Estimates, from a fitted model

Columns: ML-estimated tensile modulus [GPa]; ML-estimated bulk modulus [GPa]; ML-estimated mean atomic volume [Å³]
TiCr$_2$C: 300, 208, 11.1
Ba$_6$Co$_5$O$_{15}$: 120, 105, 14.2
Ta0.33Fe0.45Al0.055Si0.165 (space group P63/mmc): 310, 235, 13.3
FeCu$_2$: 130, 134, 12.1
ordered ZrSn$_{0.5}$Ge$_{0.5}$: 160, 117, 20
Er$_2$Yb$_2$La$_2$Si$_6$O$_{21}$ (space group No. 12): 170, 142, 13.0
MnTi$_2$Ni$_4$Sb$_4$: 140, 109, 17.7
Ta$_{0.33}$Fe$_{0.3317}$Mn$_{0.0034}$Al$_{0.335}$: 250, 196, 14.4
Nd$_{0.25}$Al$_{1.75}$O$_3$: 280, 207, 9.6
Sr$_3$Sb$_3$MoH: 58, 40.2, 28
Cr$_{0.1064}$Ti$_{0.885}$Bi$_{0.0056}$O$_{0.0018}$: 110, 108, 16.9
Ga6As: 80, 55, 21
Y3Fe2RhO9: 200, 175, 11.4
VCo$_2$: 240, 214, 11.6
MnOYN: 160, 127, 13.0
Al$_{2.62}$Ge$_{0.38}$Fe (space group No. 136): 190, 115, 14.4
Yb$_3$NbO$_7$: 200, 154, 12.7
Ti2.94Cr0.06Al1.1C1.8: 290, 159, 13.0
Cr$_{0.82}$Fe$_{0.18}$ (space group No. 229): 270, 182, 11.9
Li5Cu8: 60, 61, 13.0
Ho$_2$Zr$_2$S$_7$: 100, 82, 21
TaC$_{0.8648}$Ru$_{0.0752}$: 420, 310, 11.6
HfCoTaTiZrCl$_5$: 90, 68, 20
CrN$_{0.485}$P$_{0.485}$: 310, 186, 10.4